Compound  Functional  Remark  Young's modulus (Y) [GPa]
AlSiTeON glass (20.2 at.% Al, 15.2 at.% Si, 5.8 at.% Te, 31.7 at.% O and 27 at.% N)  ML-r²SCAN+rVV10  a learned potential made the glass  155
amorphous C60W34H6 at 1.727 g/cm³  ML-r²SCAN+rVV10  a learned potential made the glass  159
scandia glass  ML-r²SCAN+rVV10  a learned potential made the glass  138
BiScON glass (35.7 at.% Bi, 5.8 at.% Sc, 50.9 at.% O and 7.6 at.% N)  ML-r²SCAN+rVV10  a learned potential made the glass  48.5
strontium gallium barium oxide glass (Sr0.57Ga0.33Ba0.1O1.165)  ML-r²SCAN+rVV10  a learned potential made the glass  59
Te-Ge-Se glass (32 at.% Ge and 28 at.% Se, balance Te)  ML-r²SCAN+rVV10  a learned potential made the glass  19.5
amorphous Sn61As17Zn14Sb8 oxide  ML-r²SCAN+rVV10  a learned potential made the glass  108
glassy W-Si (22 at.% Si, balance W, 2.156 g/cm3)  ML-r²SCAN+rVV10  a learned potential made the glass  236
amorphous Al67Ge33 at 2.624 g/cm³  ML-r²SCAN+rVV10  a learned potential made the glass  112
Sb-B-Te-Ge glass (25 at.% B, 24 at.% Te and 17 at.% Ge, balance Sb)  ML-r²SCAN+rVV10  a learned potential made the glass  42.2
boron hafnium oxide glass (B0.67Hf0.33O1.665)  ML-r²SCAN+rVV10  a learned potential made the glass  71
glassy Ni-Co-B-P (26 at.% Co, 11 at.% B and 10 at.% P, balance Ni)  ML-r2SCAN  a learned potential made the glass; the modulus is about 15% above a fully relaxed glass's  134
S-Te-Ge glass (41 at.% Te and 11 at.% Ge, balance S)  ML-r²SCAN+rVV10  a learned potential made the glass  16.8
zirconium phosphorus aluminum oxide glass (Zr0.55P0.36Al0.09O2.135)  ML-r²SCAN+rVV10  a learned potential made the glass  90
amorphous Nb58Zr25Si17 oxide  ML-r²SCAN+rVV10  a learned potential made the glass  78
amorphous Hf96Sr4 oxide  ML-r²SCAN+rVV10  a learned potential made the glass  146
Se-Ni-Ga glass (23 at.% Ni and 17 at.% Ga, balance Se)  ML-r²SCAN+rVV10  a learned potential made the glass  32.8
La-N-B glass (27 at.% N and 19 at.% B, balance La, 2.415 g/cm3)  ML-r²SCAN+rVV10  a learned potential made the glass  63
zinc indium silicon oxide glass (Zn0.71In0.22Si0.07O1.18)  ML-r²SCAN+rVV10  a learned potential made the glass  94
Ba-Se-Sb glass (39 at.% Se and 8 at.% Sb, balance Ba)  ML-r²SCAN+rVV10  a learned potential made the glass  30.3
aluminum niobium yttrium oxide glass (Al0.58Nb0.22Y0.2O1.72)  ML-r²SCAN+rVV10  a learned potential made the glass  125
glassy Fe-Ta (16 at.% Ta, balance Fe)  ML-r2SCAN  a learned potential made the glass; the modulus is about 15% above a fully relaxed glass's  151
ZrO2-La2O3-Bi2O3 glass (20.4 mol% La2O3 and 7 mol% Bi2O3, balance ZrO2)  ML-r²SCAN+rVV10  a learned potential made the glass  102
glassy Ta3YGa  ML-r2SCAN  a learned potential made the glass; the modulus is about 15% above a fully relaxed glass's  97